Approximate values from a learned model for possibly hypothetical materials (not simulated directly).

Calculations on CaCrP2O7 [Cc, No. 9] with ML-r2SCAN+U yield a bulk modulus B of 82 GPa.
With ML-r2SCAN+U, we obtain for FeVO4·H2O [P-1, No. 2] (remark: without LO-TO splitting) a highest-frequency Γ mode without LO–TO splitting of 3621 cm-1.
Calculations on Ta3SbP2O15 [P4/n] with ML-r²SCAN yield a static dielectric constant of 17.6.
With ML-PBEsol, we obtain for Cr3GaAlGe [P-6m2, No. 187] an estimated E_gap of 0.00 eV.
Calculations on the (11-23) surface of La3Fe12Cu4P7 [R-3m, No. 166] with ML-r²SCAN yield a surface energy γ of 1.38 J m⁻².
With ML-r²SCAN, we obtain for Cs2NdTbTe4 [P2/c, No. 13] (remark: without LO-TO splitting) a highest-frequency Γ mode without LO–TO splitting of 153 cm-1.
Calculations on Ba vacancy in Ba5Bi6Te12Pd2Se2 [P21] (in the growth that favours it most) with ML-r2SCAN+rVV10 with HSE06 band edges (remark: further charges may be stable) yield an energy of defect formation with the Fermi level at the gap centre of 1.03 eV.
With ML-r2SCAN+rVV10 with HSE06 band edges, we obtain for the tetragonal Sn(110)/tetragonal GeO2(100) interface (remark: this method failed a lab check) a Schottky barrier Φn of 0.00 eV.
With ML-r2SCAN+rVV10, we obtain for Sn(100) deposited on Sn-terminated CaSnO3(010) (remark: this method failed a lab check) a work of separation of 1.03 J m⁻².
With ML-r²SCAN, we obtain for Sr3Sn2O7 [I4/mmm] a static dielectric constant of 25.1.
With ML-r2SCAN+rVV10, we obtain for Cu(001) on NbC(001) (rock salt structure) (remark: this method failed a lab check) a work of separation of 2.39 J m⁻².
With ML-r2SCAN with HSE06's shift, we obtain for Si18.8Y12.7B4.7O63.8 glass (remark: a learned potential made the glass; this method failed a lab check) an estimated Tauc gap of 6.51 eV.
Calculations on an orthorhombic SrZnO2(100)/monoclinic LaVO4(010) junction with ML-r2SCAN+rVV10 (remark: this method failed a lab check) yield a work of separation of 1.01 J m⁻².
With ML-r²SCAN, we obtain for Sn19.8W7.4Ge3.7O69.1 glass (remark: a learned potential made the glass) a static relative permittivity of 13.0.
With ML-HSE06, we obtain for B3P3H39C12N13 [P21/c, No. 14] an estimated E_gap of 5.85 eV.
With ML-r²SCAN, we obtain for Ca2GaSiN [P21/m, No. 11] a clamped-ion dielectric permittivity ε(∞) of 11.7.
Calculations on an orthorhombic ZrSi(111)/trigonal MgO2H2(0001) junction with ML-r2SCAN+rVV10 (remark: this method failed a lab check) yield a work of separation of 0.41 J m⁻².
With ML-r²SCAN, we obtain for the (111) surface of InMoB2 [Amm2, No. 38] a surface energy γ of 1.08 J m⁻².
Calculations on a Cu_i center in MgCd3O4 [P-43m, No. 215] with an ML model of the study of a defect (r2SCAN, against HSE06's band edges, with one trapped carrier's self-interaction removed) (remark: further charges may be stable) yield an E_f(defect) at EF = (EV + EC)/2 for the most favorable chemical potentials of 0.31 eV.
With ML-r2SCAN with HSE06's shift, we obtain for InGeSe glass (atomic ratio In:Ge:Se = 12:11:77) (remark: a learned potential made the glass; this method failed a lab check) an estimated Tauc gap of 1.47 eV.
With ML-r2SCAN with HSE06's shift, we obtain for amorphous Al77Ca23 oxynitride with 59% N (remark: a learned potential made the glass; this method failed a lab check) an estimated Tauc gap of 3.94 eV.
Calculations on GeSbS glass (atomic ratio Ge:Sb:S = 49:9:42) with ML-HSE06 (remark: a learned potential made the glass) yield an estimated Eg excluding tail states of 1.72 eV.
With ML-r2SCAN with hybrid band edges, we obtain for the 4H-SiC/amorphous Ga0.9Ta0.1O1.6 interface (remark: a learned potential made the glass; this method failed a lab check) an electron tunneling barrier of -0.68 eV.
Calculations on a neutral V_Cu center in Cu2Ag3In4 [C2/m, No. 12] (Cu-rich regime) with ML-r²SCAN yield a formation energy E_f of 0.06 eV.
Calculations on Fm-3m NaCl(100) on Fm-3m Au(111) with ML-r2SCAN+rVV10 (remark: this method failed a lab check) yield a work of separation of 0.47 J m⁻².
With ML-r²SCAN, we obtain for the HfC/AlSb(001) metal-semiconductor junction an interface energy of 1.32 J m⁻².
With ML-r2SCAN+rVV10, we obtain for a fcc Ag(111)/tetragonal TaMoN(001) junction, lattice match 2 (remark: this method failed a lab check) a work of separation of 1.48 J m⁻².
Calculations on MnGe(SeO4)3 [R3c, No. 161] with ML-r²SCAN yield a static dielectric constant of 7.5.
Calculations on a neutral V_Sm center in Nd2SmPa3O12 [Fddd, No. 70] (Sm-rich regime) with ML-r²SCAN yield a formation energy E_f of 14.18 eV.
Calculations on Dy2C2O7 [Fd-3m, No. 227] with ML-r2SCAN0 yield a clamped-ion dielectric permittivity ε(∞) of 3.09.
With ML-r²SCAN, we obtain for Ta3Rh/amorphous SiO2 (remark: a learned potential made the glass) a work of adhesion Wad for rigid separation of 2.04 J m⁻².
With ML-r2SCAN+rVV10, we obtain for the Ir–V exchange defect in LiVIrGa [F-43m, No. 216] (charge: 0) a defect formation energy E_form of a closely spaced antisite pair of 1.69 eV.